Machine-learning estimates, not calculations

zinc-blende SiGe (space group F-43m), C on Ge's site next to P on Ge's site, an ordered alloy
functional: ML-predicted HSE
remark: shallow levels aren't counted
transition level above valence band (+1/0): 1.01 eV

cubic ZnSe, K<sub>i</sub>-Nb<sub>Zn</sub> complex
functional: estimated HSE
remark: shallow levels aren't counted
transition level above valence band (+2/+1): 1.52 eV

alpha-quartz SiO<sub>2</sub>, Cu<sub>i</sub>-Cr<sub>i</sub> complex
functional: surrogate HSE
remark: shallow levels aren't counted
transition level above valence band (+2/+1): 3.24 eV

corundum (Al<sub>2</sub>O<sub>3</sub>), Ni<sub>i</sub>-Vac<sub>O</sub> complex
functional: ML-predicted HSE
remark: shallow levels aren't counted
transition level above valence band (+5/+4): 0.05 eV

beta-Ga2O3 (space group C2/m), C on O's site next to Fe on Ga's site
functional: surrogate HSE
remark: shallow levels aren't counted
transition level above valence band (-1/-2): 4.17 eV

4H-SiC, C<sub>i</sub>-Ti<sub>Si</sub> complex
functional: ML-HSE
remark: shallow levels aren't counted
transition level above valence band (+2/+1): 0.94 eV

ZrSiO4 (space group I41/amd), F on O's site next to Ti on Si's site
functional: ML-HSE
remark: shallow levels aren't counted
transition level above valence band (0/-1): 5.57 eV

diamond-cubic Ge (space group Fd-3m, no. 227), Mn<sub>i</sub>-Bi<sub>Ge</sub> complex
functional: ML-predicted HSE
remark: shallow levels aren't counted
transition level above valence band (+2/+1): 0.35 eV

InGaZnO4 (space group P2/m), Li on In's site next to S on O's site, an ordered alloy
functional: surrogate HSE
remark: shallow levels aren't counted
transition level above valence band (0/-2): 2.07 eV

α-GaN, Li<sub>i</sub>-C<sub>i</sub> complex
functional: estimated HSE
remark: shallow levels aren't counted
transition level above valence band (+1/0): 2.31 eV

zincite (ZnO), Vac<sub>Zn</sub>-C<sub>O</sub> complex
functional: ML-estimated HSE
remark: shallow levels aren't counted
transition level above valence band (+2/0): 1.56 eV

bixbyite Sc<sub>2</sub>O<sub>3</sub>, Si<sub>Sc</sub>-As<sub>Sc</sub> complex
functional: ML-estimated HSE
remark: shallow levels aren't counted
transition level above valence band (-1/-3): 5.06 eV

ZnTe (space group F-43m), Ga on Zn's site next to O on Te's site
functional: ML-HSE
remark: shallow levels aren't counted
transition level above valence band (+1/-1): 1.91 eV

cubic BAs, Ti<sub>B</sub>-Ba<sub>B</sub> complex
functional: ML-HSE
remark: shallow levels aren't counted
transition level above valence band (+2/+1): 0.28 eV

β-Si3N4 (space group P63/m), Ga on N's site next to N on Si's site
functional: ML-estimated HSE
remark: shallow levels aren't counted
transition level above valence band (0/-1): 2.46 eV

o-HfO<sub>2</sub> (space group Pca2<sub>1</sub>, no. 29), H<sub>i</sub>-Fe<sub>i</sub> complex
functional: ML-HSE
remark: shallow levels aren't counted
transition level above valence band (+1/-1): 4.01 eV

A-La<sub>2</sub>O<sub>3</sub>, Na<sub>i</sub>-Mn<sub>La</sub> complex
functional: surrogate HSE
remark: shallow levels aren't counted
transition level above valence band (-1/-2): 4.74 eV

diamond cubic Si, pair made of an interstitial vanadium atom and Te on a lattice site
functional: estimated HSE
remark: shallow levels aren't counted
transition level above valence band (+1/0): 1.05 eV

diamond (C), pair made of an interstitial vanadium atom and S on a lattice site
functional: ML-HSE
remark: shallow levels aren't counted
transition level above valence band (+3/+2): 0.62 eV

HfZrO<sub>4</sub> (space group Pc, no. 7), Zr<sub>O</sub>-Re<sub>Hf</sub> complex, ordered alloy phase
functional: ML-estimated HSE
remark: shallow levels aren't counted
transition level above valence band (+1/0): 3.73 eV

m-ZrO<sub>2</sub>, Si<sub>Zr</sub>-Al<sub>Zr</sub> complex
functional: ML-predicted HSE
remark: shallow levels aren't counted
transition level above valence band (+1/0): 0.78 eV

rutile TiO<sub>2</sub> (space group P4<sub>2</sub>/mnm, no. 136), Mn<sub>i</sub>-Na<sub>Ti</sub> complex
functional: ML-estimated HSE
remark: shallow levels aren't counted
transition level above valence band (0/-1): 1.75 eV

zircon-type HfSiO<sub>4</sub>, Zr<sub>Si</sub>-Lu<sub>Si</sub> complex
functional: ML-HSE
remark: shallow levels aren't counted
transition level above valence band (0/-1): 1.2 eV

fluorite CeO<sub>2</sub>, Na<sub>i</sub>-N<sub>O</sub> complex
functional: ML-predicted HSE
remark: shallow levels aren't counted
transition level above valence band (+2/0): 1.53 eV

periclase (MgO), Nb<sub>Mg</sub>-La<sub>Mg</sub> complex
functional: ML-predicted HSE
remark: shallow levels aren't counted
transition level above valence band (+2/+1): 4.88 eV

wurtzite AlN (space group P63mc), vacancy of N next to interstitial Li
functional: ML-estimated HSE
remark: shallow levels aren't counted
transition level above valence band (+1/0): 3.55 eV

rutile SnO<sub>2</sub>, W<sub>Sn</sub>-Si<sub>O</sub> complex
functional: surrogate HSE
remark: shallow levels aren't counted
transition level above valence band (+1/0): 2.28 eV

rhombohedral LaAlO3 (space group R-3c), Ga on La's site next to N on O's site
functional: estimated HSE
remark: shallow levels aren't counted
transition level above valence band (+5/+4): 0.13 eV

h-BN (space group P6<sub>3</sub>/mmc, no. 194), Nb<sub>B</sub>-Lu<sub>B</sub> complex
functional: surrogate HSE
remark: shallow levels aren't counted
transition level above valence band (+1/0): 2.87 eV

hexagonal GeO<sub>2</sub>, Co<sub>i</sub>-Vac<sub>Ge</sub> complex
functional: ML-predicted HSE
remark: shallow levels aren't counted
transition level above valence band (0/-1): 3.56 eV

cubic AlAs, F<sub>As</sub>-Ca<sub>Al</sub> complex
functional: ML-predicted HSE
remark: shallow levels aren't counted
transition level above valence band (0/-1): 1.35 eV

bixbyite In<sub>2</sub>O<sub>3</sub>, Vac<sub>In</sub>-Sc<sub>In</sub> complex
functional: estimated HSE
remark: shallow levels aren't counted
transition level above valence band (+2/+1): 0.51 eV